These calculated values have been blurred a little, so none is exact.

The approximate r²SCAN association energy (positive = bound) for (Y_Al–H_i)′ formed from Y_Al^× + H_i′ for an Y substitutional on Al neighboring a H interstitial in wurtzite AlN is about 0.5 eV.
Evaluating the association energy (positive = bound) for p-type limit, EF = Ev for a Be substitutional on B neighboring an O substitutional on N in c-BN with approximate HSE06 gives 1.52 eV.
With approximate r²SCAN, the association energy (positive = bound) for (N_O–Si_Hf)^•• formed from N_O^•• + Si_Hf^× for a N substitutional on O neighboring a Si substitutional on Hf in monoclinic HfO2 (P2_1/c) is about 1.86 eV.
For Sc on Hf's site next to Si on Hf's site in monoclinic HfO2 (P21/c) (remark: some electrons of Sc_Hf–Si_Hf(-3) may be the host's own; some electrons of Si_Hf(-2) may be the host's own), the association energy (positive = bound) for n-type limit, EF = Ec expected from approximate HSE06 is about -0.03 eV.
Evaluating the association energy (positive = bound) for (Mg_In–Si_In)^× formed from Mg_In′ + Si_In^• for a Mg substitutional on In neighboring a Si substitutional on In in cubic InP (F-43m) with approximate HSE06 gives 0.22 eV.
For reference, the approximate PBE0 association energy (positive = bound) for (Ga_Sn–Ga_Sn)^× formed from Ga_Sn^× + Ga_Sn^× for Ga on Sn's site next to Ga on Sn's site in rutile SnO2 (P42/mnm) is 0.40 eV.
The approximate PBE0 association energy (positive = bound) for (La_Zr–Ta_Zr)′ formed from La_Zr′ + Ta_Zr^× for a La substitutional on Zr neighboring a Ta substitutional on Zr in baddeleyite (ZrO2) is 0.17 eV.
We consider Hf on Zr's site next to interstitial H in monoclinic ZrO2 (P21/c), for which the approximate HSE06 association energy (positive = bound) for (Hf_Zr–H_i)^• formed from Hf_Zr^× + H_i^• is 0.25 eV.
The value we adopt for the approximate r²SCAN association energy (positive = bound) for (Be_Si–P_Si)^× formed from Be_Si′ + P_Si^• of a Be substitutional on Si neighboring a P substitutional on Si in 4H-SiC is 0.43 eV.
Our approximate HSE06 estimate of the association energy (positive = bound) for n-type limit, EF = Ec for Cd on Ga's site next to interstitial Ga in wurtzite GaN (P63mc) is 0.85 eV.
The approximate PBE0 data give the association energy (positive = bound) for (In_Hf–Sn_Hf)^× formed from In_Hf^× + Sn_Hf^× for an In substitutional on Hf neighboring a Sn substitutional on Hf in monoclinic HfO2 (P2_1/c) as -0.34 eV.
The association energy (positive = bound) for (Bi_Si–O_i)^• formed from Bi_Si^• + O_i^× that approximate HSE06 assigns to substitutional Bi neighboring an O interstitial in c-Si is -0.22 eV.
The approximate HSE06 prediction for the association energy (positive = bound) for (N_O–Si_Hf)^••• formed from N_O^••• + Si_Hf^× of a N substitutional on O neighboring a Si substitutional on Hf in HfZrO4 (Pc, ordered mixed crystal) is 2.32 eV.
